{"compound": "Cu5Pd6Mn", "space_group": "Cmmm, No. 65", "method": "ML-r2SCAN meta-GGA", "vibrational free energy (50 K) [meV/atom]": 28}
{"compound": "MnAu6Cl12", "space_group": "R-3, No. 148", "method": "ML-r2SCAN meta-GGA", "vibrational free energy (50 K) [meV/atom]": 24}
{"compound": "VBiTeO6", "space_group": "P21212, No. 18", "method": "ML-r2SCAN meta-GGA", "vibrational free energy (50 K) [meV/atom]": 64}
{"compound": "CuGeTeO6", "space_group": "P42/mnm", "method": "ML-r2SCAN meta-GGA", "vibrational free energy (50 K) [meV/atom]": 75}
{"compound": "SrAlB3Ru2O8F4", "space_group": "P-1, No. 2", "method": "ML-r2SCAN meta-GGA", "vibrational free energy (50 K) [meV/atom]": 91}
{"compound": "In2GeP2Se4S5", "space_group": "P21", "method": "ML-r²SCAN+rVV10", "vibrational free energy (50 K) [meV/atom]": 38}
{"compound": "SnPdNb", "space_group": "F-43m, No. 216", "method": "ML-r2SCAN meta-GGA", "vibrational free energy (50 K) [meV/atom]": 26}
{"compound": "ZnCaBaSb2", "space_group": "Cmc21, No. 36", "method": "ML-r²SCAN+rVV10", "vibrational free energy (50 K) [meV/atom]": 20}
{"compound": "MnZn2SbO6", "space_group": "P1, No. 1", "method": "ML-r²SCAN+U", "vibrational free energy (50 K) [meV/atom]": 66}
{"compound": "Rh6Nb7", "space_group": "P4/m, No. 83", "method": "ML-r2SCAN meta-GGA", "vibrational free energy (50 K) [meV/atom]": 28}
{"compound": "Mn6Sn15Ge5Mo18", "space_group": "Pmna", "method": "ML-r2SCAN meta-GGA", "vibrational free energy (50 K) [meV/atom]": 30}
{"compound": "Cs4Fe3F10", "space_group": "P-1", "method": "ML-r²SCAN+U", "vibrational free energy (50 K) [meV/atom]": 34}
{"compound": "LaNiSbO", "space_group": "P4/nmm", "method": "ML-r2SCAN meta-GGA", "vibrational free energy (50 K) [meV/atom]": 33}
{"compound": "Ga2GeS", "space_group": "I-42d, No. 122", "method": "ML-r2SCAN meta-GGA", "vibrational free energy (50 K) [meV/atom]": 34}
{"compound": "AgRb2O4", "space_group": "P21/c, No. 14", "method": "ML-r2SCAN meta-GGA", "vibrational free energy (50 K) [meV/atom]": 48}
{"compound": "Rb3TlSiPo3S12", "space_group": "C2/m", "method": "ML-r2SCAN meta-GGA", "vibrational free energy (50 K) [meV/atom]": 31}
{"compound": "B4O3N2", "space_group": "P21/m, No. 11", "method": "ML-r2SCAN meta-GGA", "vibrational free energy (50 K) [meV/atom]": 144}
{"compound": "Cs3VO3S", "space_group": "P21/m", "method": "ML-r2SCAN meta-GGA", "vibrational free energy (50 K) [meV/atom]": 42}
{"compound": "MnTiS4", "space_group": "Pmma", "method": "ML-r²SCAN+U", "vibrational free energy (50 K) [meV/atom]": 45}
{"compound": "Cu3Ba2Sb2O10", "space_group": "P-31m, No. 162", "method": "ML-r2SCAN meta-GGA", "vibrational free energy (50 K) [meV/atom]": 60}
{"compound": "RhPSe", "space_group": "P213", "method": "ML-r2SCAN meta-GGA", "vibrational free energy (50 K) [meV/atom]": 47}
{"compound": "NbGdNaRbO5", "space_group": "P-3m1, No. 164", "method": "ML-r2SCAN meta-GGA", "vibrational free energy (50 K) [meV/atom]": 55}
{"compound": "BiFeAl2O6", "space_group": "R3", "method": "ML-r²SCAN+U", "vibrational free energy (50 K) [meV/atom]": 72}
{"compound": "Ni2CuCr", "space_group": "Amm2, No. 38", "method": "ML-r2SCAN meta-GGA", "vibrational free energy (50 K) [meV/atom]": 37}